Please note that all values here are machine-learned estimates of the indicated method's results, not actual calculations or measurements. Some random noise has been added.

ML-HSE06 defect-pair binding energy (all species neutral, positive for attraction) for the first-neighbour pair formed by Ba occupying one Si site and a single O atom replacing Ge in SiGe: about 3.8 eV.
For the nearest-neighbour pair of La occupying one Si site and Pd at an interstitial site in silicon, the ML-HSE06 neutral binding energy (referenced to the two isolated neutral defects, positive if pairing is favoured) is 2.4 eV.
With exchange and correlation described by ML-HSE06, the pair dissociation energy (energy needed to split the neutral pair into isolated neutral defects) for the Cd-on-Ge substitution next to an extra Ru atom between lattice sites in SiGe is about 1.6 eV.
For Li at an interstitial site held at a vacancy decorated with four Te on adjacent substitutional sites in Si (Fd-3m) (remark: all defects neutral), we find the ML-HSE06 interstitial trapping energy to be about 0.5 eV.
Turning to a single Li interstitial and the Fe interstitial on neighbouring sites in germanium (remark: all defects neutral), the ML-HSE06 defect-pair binding energy amounts to about 0.6 eV.
Within the ML-HSE06 approximation, the binding energy of the added interstitial for a complex of one vacancy and three As on adjoining lattice sites in germanium after capturing an interstitial Zn atom (remark: all defects neutral) takes the value about 4.0 eV.
Using ML-HSE06, we find that the binding energy (neutral pair relative to its separate neutral parts, positive if bound) for a complex of one Ni atom in an interstitial position and Y at a site normally held by Si at nearest-neighbour separation in silicon is 1.9 eV.
ML-HSE06 | the dopant-decorated vacancy Zn2BeV in germanium (remark: all defects neutral) | total vacancy-dopant binding energy | 2.46 eV
Within ML-HSE06, the binding energy for an interstitial Mn atom paired with Au occupying one Si site at nearest-neighbour distance in SiGe, ordered as zinc blende (the real alloy is random) (remark: all defects neutral) comes to 2.0 eV.
In the case of the first-neighbour pair formed by Cr substituting for Si and Cd occupying one Si site in SiGe, ordered as zinc blende (the real alloy is random), the neutral complex binding energy from ML-HSE06 is 0.3 eV.
For one Ag atom in an interstitial position immediately neighbouring a single Ru atom replacing Si in Si (Fd-3m) (remark: all defects neutral), ML-HSE06 gives the binding energy as 2.4 eV.
For a system consisting of the defect in Si made by adding a single Li interstitial to a complex of one vacancy and three As on adjoining lattice sites, the ML-HSE06 interstitial binding energy (relative to the existing neutral cluster and a distant neutral interstitial, positive if bound) is about 1.9 eV.
Entry for an interstitial S atom held at a vacancy decorated with four Mg on adjacent substitutional sites in Si: ML-HSE06 capture energy (drop in energy on adding one neutral interstitial to the neutral cluster) = 4.85 eV.
